Estimated by a model fitted to DFT

- Ca(001) on ZrSi(111) (FeB structure): ML-predicted r2SCAN+rVV10 (remark: this method has passed no lab check, and failed one on pairs that react) work of separation W$_{sep}$ 1.78 J/m^2
- LaCuOSe (101)/AlPO$_{4}$ (0001) junction: ML-predicted r2SCAN+rVV10 work of separation W$_{sep}$ 1.04 J/m^2
- Ac (100)/NiSi (011) junction: ML-predicted r2SCAN+rVV10 work of separation W$_{sep}$ 2.76 J/m^2
- FeAl$_{3}$Si$_{2}$ (100)/RuB$_{2}$ (100) junction: ML-predicted r2SCAN+rVV10 work of separation W$_{sep}$ 2.98 J/m^2
- Cu (110)/ScGe (010) junction: ML-predicted r2SCAN+rVV10 work of separation W$_{sep}$ 2.32 J/m^2
- BaSe (100)/Y$_{6}$WO$_{12}$ (11-20) junction: ML-predicted r2SCAN+rVV10 work of separation W$_{sep}$ 0.89 J/m^2
- VN (100)/PtCoO$_{2}$ (01-12) junction: ML-predicted r2SCAN+rVV10 work of separation W$_{sep}$ 1.69 J/m^2
- Os (0001)/Ca$_{3}$PN (100) junction: ML-predicted r2SCAN+rVV10 (remark: this method failed a lab check: work of separation) work of separation W$_{sep}$ 1.9 J/m^2
- NaInS$_{2}$ (10-11)/YOF (01-12) junction: ML-predicted r2SCAN+rVV10 work of separation W$_{sep}$ 0.59 J/m^2
- W$_{2}$C (010)/CoSi (111) junction: ML-predicted r2SCAN+rVV10 work of separation W$_{sep}$ 4.66 J/m^2
- P42/mnm IrO2(101) on P-421c Pd4Se(100): ML-predicted r2SCAN+rVV10 work of separation W$_{sep}$ 2.12 J/m^2
- TiSb$_{2}$ (101)/LaMg$_{3}$ (110) junction: ML-predicted r2SCAN+rVV10 work of separation W$_{sep}$ 1.83 J/m^2
- Pm-3m FeNi3(100) on P-4m2 Si3Ge(110) [diamond structure (100)]: ML-predicted r2SCAN+rVV10 (remark: this method failed a lab check: work of separation) work of separation W$_{sep}$ 4 J/m^2
- ErSb (100)/CdSnAs$_{2}$ (100) junction: ML-predicted r2SCAN+rVV10 (remark: this method failed a lab check: work of separation) work of separation W$_{sep}$ 0.71 J/m^2
- V$_{3}$Ge (100)/ZnSb$_{2}$O$_{6}$ (100) junction: ML-predicted r2SCAN+rVV10 (remark: this method failed a lab check: work of separation) work of separation W$_{sep}$ 4.37 J/m^2
- ZrGe (110)/B (11-20) junction: ML-predicted r2SCAN+rVV10 (remark: this method failed a lab check: work of separation) work of separation W$_{sep}$ 2.59 J/m^2